Machine-learning estimates, not calculations

| Crystal | Space group | Case | Theory | Result |
|---|---|---|---|---|
| 2H-WS₂ | - | I at the S position complexed with Cu at the W position | ML-predicted HSE06 | association energy ((Cu_W-I_S)⁰ formed from Cu_W⁻ + I_S⁺, positive = bound) 0.97 eV |
| alpha-quartz SiO₂ | - | Se at the O position complexed with C at the Si position | ML-predicted HSE06 | association energy (Fermi energy at mid-gap, positive = bound) 1.14 eV |
| BN | F4̄3m | S at the N position complexed with Na at the B position | surrogate HSE06 | association energy ((Na_B-S_N)⁺ formed from Na_B⁰ + S_N⁺, positive = bound) 1.32 eV |
| zinc-blende SiGe | F-43m | O on Si's site next to interstitial H, an ordered alloy | ML-estimated HSE06 | association energy ((O_Si-Hᵢ)⁺ formed from O_Si⁰ + Hᵢ⁺, positive = bound) 1.77 eV |